ML-r²SCAN+rVV10 with HSE06 band edges predicts that the Se self-interstitial in trigonal selenium [No. 152] (optimal growth conditions for forming the defect) (remark: further charges may be stable) has an energy of formation for net charge +2 with the electron chemical potential at the VBM of 1.05 eV.

ML-r²SCAN+rVV10 with HSE06 band edges predicts that Se vacancy in TlLaSe2 [R-3m] (in the growth that favours it most) (remark: further charges may be stable) has an energy of formation for net charge +2 with the electron chemical potential at the VBM of 0.95 eV.

ML-r²SCAN+rVV10 with HSE06 band edges predicts that a substitutional vanadium impurity at the Bi site in rhombohedral Bi<sub>2</sub>SeS<sub>2</sub> [No. 160] (optimal growth conditions for forming the defect) (remark: further charges may be stable) has an energy of formation for net charge +2 with the electron chemical potential at the VBM of -0.07 eV.

ML-r²SCAN with HSE06 band edges predicts that N vacancy in Zr2N2Te [Immm] (in the growth that favours it most) (remark: further charges may be stable) has an energy of formation for net charge +2 with the electron chemical potential at the VBM of -0.48 eV.

ML-r²SCAN with HSE06 band edges gives a missing Al atom in rhombohedral ZnAlAsS [No. 160] (optimal growth conditions for forming the defect) (remark: further charges may be stable) an energy of formation for net charge +2 with the electron chemical potential at the VBM of 2.68 eV.

ML-r²SCAN with HSE06 band edges gives the Cr self-interstitial in hexagonal chromium disilicide [No. 180] (optimal growth conditions for forming the defect) (remark: further charges may be stable) an energy of formation for net charge +2 with the electron chemical potential at the VBM of 2.31 eV.

ML-r²SCAN+rVV10 with HSE06 band edges gives a S-on-Cd antisite in rhombohedral Cd<sub>4</sub>S<sub>3</sub>Se [No. 160] (optimal growth conditions for forming the defect) (remark: further charges may be stable) an energy of formation for net charge +2 with the electron chemical potential at the VBM of 1.72 eV.

ML-r²SCAN+rVV10 with HSE06 band edges gives P on S's site in GeS2 [P21/c] (in the growth that favours it most) (remark: further charges may be stable) an energy of formation for net charge +2 with the electron chemical potential at the VBM of 0.10 eV.

ML-r²SCAN+rVV10 with HSE06 band edges predicts that Si vacancy in Ba2SiSe4 [P21/m] (in the growth that favours it most) (remark: further charges may be stable) has an energy of formation for net charge +2 with the electron chemical potential at the VBM of 0.06 eV.

ML-r²SCAN with HSE06 band edges gives a substitutional Ni impurity at the Ga site in triclinic Lu<sub>5</sub>GaS<sub>9</sub> [No. 2] (optimal growth conditions for forming the defect) (remark: further charges may be stable) an energy of formation for net charge +2 with the electron chemical potential at the VBM of 0.97 eV.

ML-r²SCAN+rVV10 with HSE06 band edges predicts that a substitutional vanadium impurity at the Ga site in tetragonal Ag<sub>2</sub>GaAlSe<sub>4</sub> [No. 82] (optimal growth conditions for forming the defect) (remark: further charges may be stable) has an energy of formation for net charge +2 with the electron chemical potential at the VBM of 0.49 eV.

ML-r²SCAN with HSE06 band edges predicts that a Re-on-Te antisite in monoclinic BaReTeS<sub>5</sub>F<sub>2</sub> [No. 14] (optimal growth conditions for forming the defect) (remark: further charges may be stable) has an energy of formation for net charge +2 with the electron chemical potential at the VBM of 1.59 eV.